Machine-learning estimates, not calculations

At the ML-predicted HSE06 level, Mo on Hf's site next to Sr on Hf's site in monoclinic HfO2 [P21/c] shows a complex binding energy for Fermi level at the host's own trapped hole's level (positive if bound) of -0.53 eV.
According to ML-predicted HSE06, As on Al's site next to Cl on N's site in wurtzite AlN [P63mc] has a complex binding energy for (As(Al)-Cl(N))× from As(Al)× + Cl(N)× (positive if bound) of 3.01 eV.
According to estimated HSE06, a defect pair of Lu substituting for Si and As substituting for Si in 4H-SiC [P6₃mc, #186] has a complex binding energy for (As(Si)-Lu(Si))• from As(Si)• + Lu(Si)× (positive if bound) of 0.15 eV.
According to ML-HSE06, a defect pair of a Li interstitial defect and Na substituting for Ga in zinc-blende GaAs [F-43m, #216] has a complex binding energy for (Na(Ga)-Liᵢ)× from Na(Ga)′ + Liᵢ• (positive if bound) of 0.6 eV.
At the surrogate HSE06 level, a defect pair of a F interstitial defect and a Cl interstitial defect in monoclinic ZrO₂ [P2₁/c, #14] shows a complex binding energy for (Clᵢ-Fᵢ)× from Clᵢ• + Fᵢ′ (positive if bound) of 0.78 eV.
At the ML-estimated HSE06 level, La on Ga's site next to S on N's site in wurtzite GaN [P63mc] shows a complex binding energy for (La(Ga)-S(N))• from La(Ga)× + S(N)• (positive if bound) of -0.11 eV.
At the ML-estimated HSE06 level, a defect pair of Te substituting for O and P substituting for Si in α-quartz SiO₂ [P3₂21, #154] shows a complex binding energy for neutral pair from neutral constituents (positive if bound) of 1.46 eV.
According to ML-predicted HSE06, Hf on Si's site next to Sr on Si's site in β-Si3N4 [P63/m] has a complex binding energy for (Hf(Si)-Sr(Si))′′ from Hf(Si)× + Sr(Si)′′ (positive if bound) of 0.31 eV.